Neural-network predictions for known or invented materials (not simulated directly):

## BaCu2ZnO4 (P3121), Zn vacancy
ML-HSE06 results
remark: further charges may be stable
charge-state transition level (0/+) referenced to the VBM: 0.46 eV

## As3B7Ge3N7 (P-3), N_i center
ML-HSE06 results
remark: further charges may be stable
charge-state transition level (0/+) referenced to the VBM: 0.14 eV

## C9H4Cl6O4 (P21), H vacancy
ML-HSE06 results
remark: further charges may be stable
charge-state transition level (0/+) referenced to the VBM: 1.60 eV

## GaIn3Sb4 (P-43m), Sb_Ga center
ML-DD-RSH-CAM results
remark: further charges may be stable
charge-state transition level (0/+) referenced to the VBM: 0.46 eV

## S2Si (I-42d), As_Si center
ML-r2SCAN with HSE06 band edges results
remark: further charges may be stable
charge-state transition level (0/+) referenced to the VBM: 2.03 eV

## N8O6P6Sr3 (P-3), Va_N center
ML-HSE06 results
remark: further charges may be stable
charge-state transition level (0/+) referenced to the VBM: 2.91 eV

## AsGa7N8 (Cmc21), Va_N center
ML-r2SCAN with HSE06 band edges results
remark: further charges may be stable
charge-state transition level (0/+) referenced to the VBM: 2.18 eV

## Ca3Ge2Sr (Pmc21), Ca_i center
ML-HSE06 results
remark: further charges may be stable
charge-state transition level (0/+) referenced to the VBM: 0.81 eV

## Ca2LaNbO6 (R3), W_Nb center
ML-HSE06 results
remark: further charges may be stable
charge-state transition level (0/+) referenced to the VBM: 3.95 eV

## CaF2 (Fm-3m), Mn on Ca's site
ML-r2SCAN with HSE06 band edges results
remark: further charges may be stable
charge-state transition level (0/+) referenced to the VBM: 3.92 eV

## BiRuSe (P21/c), Cl on Se's site
ML-r2SCAN with HSE06 band edges results
remark: further charges may be stable
charge-state transition level (0/+) referenced to the VBM: 0.84 eV

## Ga2S5Zn2 (C2), S_Zn center
ML-r2SCAN with HSE06 band edges results
remark: further charges may be stable
charge-state transition level (0/+) referenced to the VBM: 0.72 eV

## Rb2GdScO4 (P2/m), N on O's site
ML-r2SCAN+rVV10 with HSE06 band edges results
remark: further charges may be stable
charge-state transition level (0/+) referenced to the VBM: 1.23 eV

## La5NaO9Pb (P21/c), Dy_Na center
ML-HSE06 results
remark: further charges may be stable; 4f levels left out
charge-state transition level (0/+) referenced to the VBM: 3.41 eV

## GaSb (P63mc), Sb_i center
ML-HSE06 results
remark: further charges may be stable
charge-state transition level (0/+) referenced to the VBM: 0.20 eV

## Bi2STe2 (R-3m), H_i center
ML-r2SCAN+rVV10 with HSE06 band edges results
remark: further charges may be stable
charge-state transition level (0/+) referenced to the VBM: 0.71 eV

## GeSnTe2 (R3m), Ga_Ge center
ML-r2SCAN+rVV10 with HSE06 band edges results
remark: further charges may be stable
charge-state transition level (0/+) referenced to the VBM: 0.05 eV

## As4HgMgSi2 (I-4), P_Si center
ML-HSE06 results
remark: further charges may be stable
charge-state transition level (0/+) referenced to the VBM: 1.46 eV

## orthorhombic perovskite O3ScY, Va_O center
ML-DD-RSH-CAM results
remark: further charges may be stable
charge-state transition level (0/+) referenced to the VBM: 4.96 eV

## CdGeP2 (I-42d), Y_Ge center
ML-HSE06 results
remark: further charges may be stable
charge-state transition level (0/+) referenced to the VBM: 0.18 eV

## Cd3SiO5 (P4/nmm), P on Si's site
ML-r2SCAN with HSE06 band edges results
remark: further charges may be stable
charge-state transition level (0/+) referenced to the VBM: 2.53 eV

## BiO4V (I41/amd), Va_O center
ML-r2SCAN with HSE06 band edges results
remark: further charges may be stable
charge-state transition level (0/+) referenced to the VBM: 3.33 eV

## LaSe2 (P21/c), Cl_Se center
ML-r2SCAN+rVV10 with HSE06 band edges results
remark: further charges may be stable
charge-state transition level (0/+) referenced to the VBM: 0.65 eV

## Ca2BiF (P21/c), Bi vacancy
ML-DD-RSH-CAM results
remark: further charges may be stable
charge-state transition level (0/+) referenced to the VBM: 1.62 eV

## Hf2MgO5 (Cmcm), Nb_Hf center
ML-DD-RSH-CAM results
remark: further charges may be stable
charge-state transition level (0/+) referenced to the VBM: 4.98 eV

## Bi2O21S6 (P-1), Ge_O center
ML-HSE06 results
remark: further charges may be stable
charge-state transition level (0/+) referenced to the VBM: 2.88 eV

## Hf3O20Sn7 (Cmmm), Va_Sn center
ML-r2SCAN with HSE06 band edges results
remark: further charges may be stable
charge-state transition level (0/+) referenced to the VBM: 1.20 eV

## As5B3Cd3P4Sn3 (P-1), Va_As center
ML-r2SCAN+rVV10 with HSE06 band edges results
remark: further charges may be stable
charge-state transition level (0/+) referenced to the VBM: 0.29 eV

## O4SrW (P4/nbm), Cl_O center
ML-r2SCAN with HSE06 band edges results
remark: further charges may be stable
charge-state transition level (0/+) referenced to the VBM: 3.62 eV

## S4Sc2Sr (Pnma), Sc_Sr center
ML-HSE06 results
remark: further charges may be stable
charge-state transition level (0/+) referenced to the VBM: 2.02 eV

## CaO (Fm-3m), Ca_i center
ML-r2SCAN with HSE06 band edges results
remark: further charges may be stable
charge-state transition level (0/+) referenced to the VBM: 5.23 eV

## Na2O7Si2Zr (P-1), Va_Na center
ML-DD-RSH-CAM results
remark: further charges may be stable
charge-state transition level (0/+) referenced to the VBM: 1.17 eV